1. zinc blende-structured SiC(110) with a NiAl(110) overlayer: ML-r2SCAN+rVV10 with HSE06 band edges Φ_Bn 0.6 eV
2. Co(0001) on Ta2O5(110) (B-type pentoxide structure): ML-r2SCAN+rVV10 with HSE06 band edges Φ_Bn 1.8 eV